Estimates for ideal, clean interfaces

{"compound": "PdCoO2(0001) on Hf(10-11)", "method": "ML-estimated r2SCAN+rVV10", "work of separation per unit area [J/m2]": 6}
{"compound": "I-42d CuAlS2(110) on Pnma CaTiO3(001)", "method": "ML-estimated r2SCAN+rVV10", "work of separation per unit area [J/m2]": 1.3}
{"compound": "Te2O5(001) on Si2N2O(110)", "method": "ML-estimated r2SCAN+rVV10", "work of separation per unit area [J/m2]": 2.6}
{"compound": "R-3m LiPb(10-11) on Fm-3m Au(100)", "method": "ML-estimated r2SCAN+rVV10", "work of separation per unit area [J/m2]": 2}
{"compound": "YSi(010) on OsP2(010)", "method": "ML-estimated r2SCAN+rVV10", "remark": "this method failed a lab check: work of separation", "work of separation per unit area [J/m2]": 2.2}
{"compound": "Pm-3m SrMg(111) on Pnma Ni3B(010)", "method": "ML-estimated r2SCAN+rVV10", "work of separation per unit area [J/m2]": 2.9}
{"compound": "NbC(100) on Zr(0001)", "method": "ML-estimated r2SCAN+rVV10", "work of separation per unit area [J/m2]": 3.6}
{"compound": "P6/mmm ScB2(10-11) on P63mc Ru7B3(10-10)", "method": "ML-estimated r2SCAN+rVV10", "work of separation per unit area [J/m2]": 4.3}
{"compound": "ScGe2(021) on TaRu(101)", "method": "ML-estimated r2SCAN+rVV10", "work of separation per unit area [J/m2]": 3.4}
{"compound": "R-3m Sb(0001) on P4/mbm Mo3B2(110)", "method": "ML-estimated r2SCAN+rVV10", "work of separation per unit area [J/m2]": 2.5}
{"compound": "CuTe(001) on ScRh3(110)", "method": "ML-estimated r2SCAN+rVV10", "work of separation per unit area [J/m2]": 2.1}
{"compound": "TaN(10-10) [P-62m] on Hf3Ge2(100)", "method": "ML-estimated r2SCAN+rVV10", "work of separation per unit area [J/m2]": 4}